* Ni(111) on top of CrB-structured VB(111): ML-r2SCAN+rVV10 (remark: this method failed a lab check) W_sep 4.9 J m-2
* W(110) on top of Ga2O3(100) (β-gallia type): ML-r2SCAN+rVV10 (remark: this method failed a lab check) W_sep 1.6 J m-2
* Ir(001) on top of fluorite-structured NiSi2(110): ML-r2SCAN+rVV10 (remark: this method failed a lab check) W_sep 5.0 J m-2
* CuPd(110) on top of olivine-structured BeAl2O4(100): ML-r2SCAN+rVV10 (remark: this method failed a lab check) W_sep 1.7 J m-2
* Pt3Sn(111) on top of delafossite-structured CuAlO2(01−12): ML-r2SCAN+rVV10 (remark: this method failed a lab check) W_sep 1.1 J m-2
* Sb(0001) on Al-ended AlB2(0001) (aluminium diboride structure): ML-r2SCAN+rVV10 (remark: this method failed a lab check) W_sep 0.6 J m-2
* W(110) on top of rock salt-structured BaO(110): ML-r2SCAN+rVV10 (remark: this method failed a lab check) W_sep 1.7 J m-2
* Ag(001) on top of matlockite-structured LaOCl(001): ML-r2SCAN+rVV10 (remark: this method failed a lab check) W_sep 0.4 J m-2
* Pb(111) on top of Sr-terminated orthorhombic perovskite-structured SrHfO3(010): ML-r2SCAN+rVV10 (remark: this method failed a lab check) W_sep 0.5 J m-2
* NiAl(110) on top of scheelite-structured BaWO4(001): ML-r2SCAN+rVV10 (remark: this method failed a lab check) W_sep 0.6 J m-2
* Ir(111) on top of ζ-Fe2N-structured V2C(111): ML-r2SCAN+rVV10 (remark: this method failed a lab check) W_sep 4.5 J m-2
* K(110) on ZrO2-ended BaZrO3(001) (cubic perovskite structure): ML-r2SCAN+rVV10 (remark: this method failed a lab check) W_sep 0.6 J m-2
* Sc(0001) on top of Sn-terminated 211 MAX-structured Ti2SnC(0001): ML-r2SCAN+rVV10 (remark: this method failed a lab check) W_sep 3.1 J m-2
* Ir(111) on top of tugarinovite-structured MoO2(−101): ML-r2SCAN+rVV10 (remark: this method failed a lab check) W_sep 1.6 J m-2
* Cu3Au(111) on top of cubic perovskite-structured SrVO3(110): ML-r2SCAN+rVV10 (remark: this method failed a lab check) W_sep 0.9 J m-2
* Ca(001) on Mo-ended SrMoO3(001) (cubic perovskite structure): ML-r2SCAN+rVV10 (remark: this method failed a lab check) W_sep 2.4 J m-2